Estimated by a model fitted to DFT

At the surrogate r2SCAN+rVV10 level, P63/mmc Ru(0001) on Pm-3m Ti3InN(111) shows an interfacial work of separation of 5 J/m². According to surrogate r2SCAN+rVV10, the cubic Ca3SnO(110)/tetragonal Cu2CdSiTe4(110) interface has an interfacial work of separation of 1.3 J/m². According to surrogate r2SCAN+rVV10, the cubic ScPt(110)/cubic FeRh(111) interface has an interfacial work of separation of 3 J/m². At the surrogate r2SCAN+rVV10 level, a Sr(111) coating on GeO2(110) (rutile type) (remark: this method failed a lab check: a work of adhesion's change between two substrates) shows an interfacial work of separation of 2.4 J/m². At the surrogate r2SCAN+rVV10 level, the tetragonal MgF2(100)/tetragonal LuPO4(110) interface shows an interfacial work of separation of 1.6 J/m². At the surrogate r2SCAN+rVV10 level, the hexagonal MoC(11-20)/hexagonal MnTe(10-12) interface (remark: this method failed a lab check: work of separation) shows an interfacial work of separation of 1.9 J/m². According to surrogate r2SCAN+rVV10, the WC-type MoP(10-10)/δ-Ni2Si(001) interface has an interfacial work of separation of 2.9 J/m². At the surrogate r2SCAN+rVV10 level, the α-Ti3SiC2(10-12)/tetragonal AuI(001) interface (remark: this method failed a lab check: work of separation) shows an interfacial work of separation of 0.7 J/m². According to surrogate r2SCAN+rVV10, Pbcn Mo2C(111) on Cmcm TiSi2(010) has an interfacial work of separation of 4.3 J/m². At the surrogate r2SCAN+rVV10 level, C2/m Nb2Se(100) on Fm-3m HfC(100) shows an interfacial work of separation of 2.1 J/m². At the surrogate r2SCAN+rVV10 level, the rhombohedral RbYS2(0001)/rhombohedral Ba2PCl(01-12) interface shows an interfacial work of separation of 0.9 J/m². At the surrogate r2SCAN+rVV10 level, the cubic CdF2(111)/rhombohedral YOF(01-12) interface shows an interfacial work of separation of 1.6 J/m².